Estimates for ideal, clean interfaces

* hexagonal Ti2AlC(0001)/cubic HfB12(110) junction: ML-predicted r²SCAN+rVV10 W_sep 5.58 J/m²
* hexagonal Mg(0001)/cubic InSb(111)B junction: ML-predicted r²SCAN+rVV10 (remark: this method failed a lab check: work of separation) W_sep 1.02 J/m²
* orthorhombic perovskite-type NaTaO3(010) covered by Sb(0001): ML-predicted r²SCAN+rVV10 (remark: this method failed a lab check: a work of adhesion's change between two substrates) W_sep 0.31 J/m²
* I-42m Cu2CdSiTe4(001) on Fm-3m Cs2GeF6(110): ML-predicted r²SCAN+rVV10 W_sep 0.19 J/m²
* Fm-3m Ir(110) on Cmcm HfSi2(010): ML-predicted r²SCAN+rVV10 W_sep 6.32 J/m²
* cubic Cu(111)/rhombohedral NaErS2(10-11) junction: ML-predicted r²SCAN+rVV10 (remark: this method failed a lab check: work of separation) W_sep 1.1 J/m²
* cubic CaF2(110)/rhombohedral CaCN2(01-12) junction: ML-predicted r²SCAN+rVV10 W_sep 1.11 J/m²
* tetragonal Ta2B(001)/orthorhombic BaTiO3(100) junction: ML-predicted r²SCAN+rVV10 (remark: this method failed a lab check: work of separation) W_sep 3.32 J/m²
* orthorhombic FeAs2(010)/tetragonal MgGeP2(100) junction: ML-predicted r²SCAN+rVV10 W_sep 1.2 J/m²
* ruthenium diboride-type RuB2(210) covered by Ga(010): ML-predicted r²SCAN+rVV10 (remark: this method has passed no lab check, and failed one on pairs that react) W_sep 2.4 J/m²
* tetragonal W2B(001)/cubic CeO2(110) junction: ML-predicted r²SCAN+rVV10 (remark: this method failed a lab check: work of separation) W_sep 2.73 J/m²
* C2/c NdNbO4(22-1) on R-3m Th3N4(0001): ML-predicted r²SCAN+rVV10 W_sep 1.86 J/m²